# Approximate values from a learned model

When N incorporated on the Si sublattice in CdSiP₂ (cadmium silicon phosphide) [I4̄2d] is calculated with ML-DD-RSH-CAM (remark: further charges may be stable), the (+/0) CTL above the VBM is 1.1 eV.
When the Ge–In antisite pair in In₅Ge₃ [P2₁/m] (charge: 0) is calculated with ML-r2SCAN, the site-exchange energy for two neighboring atoms is 0.5 eV.
We ran ML-r2SCAN on CuSnO₃ (copper stannate) [P1̄] and found that its hole mass is 5 mₑ.
We ran ML-r2SCAN on K2CdTiO4 [I-4] and found that its high-frequency dielectric constant ε∞ (r2SCAN) is 3.1.
When silicon scandium oxide glass (Sc/(Si+Sc) = 0.09) is calculated with ML-r2SCAN+rVV10 (remark: a learned potential made the glass), the ΔE_form is -3.0 eV per atom.
When Y₄Mg₃Sc₂AlIn₂ [P1̄] is calculated with ML-r2SCAN, the E_form is -0.3 eV per atom.
When antisite S on the Ge sublattice in Sc₂GeS₄ [C2/m] (under the most favorable growth conditions for the defect) is calculated with ML-r2SCAN+rVV10 with HSE06 band edges (remark: further charges may be stable), the formation energy ΔEf with the Fermi level at the center of the bandgap is 1.2 eV.
When an interstitial H atom in chalcopyrite-ordered GaSb₀.₅As₀.₅ (under the most favorable growth conditions for the defect) is calculated with ML-r2SCAN+rVV10 with HSE06 band edges (remark: further charges may be stable), the formation energy ΔEf with the Fermi level at the center of the bandgap is 2.0 eV.
We ran ML-r2SCAN+rVV10 on C₁₈H₂₆F₁₂HgN₂P₂Bi₂ [P1̄] and found that its electron effective mass is 3 mₑ.
We ran ML-GW (G0W0 from r2SCAN) on Sr₂LaNb₃O₁₁ [Immm] and found that its estimated E_gap is 4.2 eV.
When Ta₃Si [R3m] is calculated with ML-PBEsol, the electrical resistivity at 300 K is 175 μΩ cm.
We ran ML-r2SCAN on Y3Sc5ZnSn4Pd3Au6 [P4mm] and found that its plasma energy ħω_p is 3.1 eV.